| compound | symmetry | system | functional | remark | result |
|---|---|---|---|---|---|
| TlAl(SO4)2 | P-3m1 | (0001) surface | ML-r²SCAN | - | ionization potential (IP) 6.70 eV |
| junction between PbSnO3 and LaScO3 on LaAl0.5Sc0.5O3(001) | - | - | an ML model of a dielectric-dependent hybrid+SOC | this method failed a lab check | conduction band offset (second layer relative to the first layer) 2.54 eV |
| glassy Zr–Sc–S (55 at.% Zr, 11 at.% Sc and 34 at.% S) | - | - | ML-r²SCAN+rVV10 | a learned potential made the glass | mass density (ρ) 5.59 g/cm3 |
| amorphous La50Zr32Hf18 oxide | - | - | ML-r²SCAN+rVV10 | a learned potential made the glass | mass density (ρ) 6.54 g/cm3 |
| glassy LaAlTaOx (La:Al:Ta = 41:38:21) | - | - | ML-r²SCAN+rVV10 | a learned potential made the glass | formation energy per atom (E_form) -3.45 eV/atom |
| amorphous C80B20 oxide | - | - | ML-r²SCAN+rVV10 | a learned potential made the glass | mass density (ρ) 2.69 g/cm3 |
| monoclinic Pa2W3Si4(10-1) surface | P21/c, no. 14 | - | ML-r²SCAN | - | work function Φ 3.80 eV |
| orthorhombic Bi3HfGe5BO18 | Cmce, no. 64 | - | ML-r²SCAN | - | modulus of rigidity (G) 76 GPa |
| SrPd4BiAs2 | P4/mmm | - | ML-r²SCAN | without LO-TO splitting | highest optical phonon frequency at Γ 202 1/cm |
| glassy Ta–Ge–Si–As (21 at.% Ta, 31 at.% Ge, 5 at.% Si and 43 at.% As) | - | - | ML-r²SCAN+rVV10 | a learned potential made the glass | mass density (ρ) 7.44 g/cm3 |
| ScNb5C3 | C2/m | (001) surface | ML-r²SCAN | - | surface energy σ 2.51 J m-2 |
| monoclinic Ca2GaTaO6 | Pc, no. 7 | - | ML-r²SCAN | - | electron effective mass 1.80 mₑ |
| tetragonal Ti3NiZn2 | P4/mmm, no. 123 | - | ML-r²SCAN | - | bulk elastic modulus 133 GPa |
| TiS3(001) (P21/m)/CuInSe2(103) (I-42d) heterointerface | - | - | ML-r²SCAN+rVV10 with HSE06 band edges | - | valence band offset (film relative to the substrate) -0.26 eV |
| monoclinic Cs2HVO4·2H2O | P21/c, no. 14 | - | ML-r²SCAN | without LO-TO splitting | highest optical phonon frequency at Γ 3527 1/cm |
| orthorhombic ZnNb2S6 | Pbcn, no. 60 | Nb_i | ML-HSE06 | further charges may be stable | (+1/0) thermodynamic transition level above the valence band edge 1.09 eV |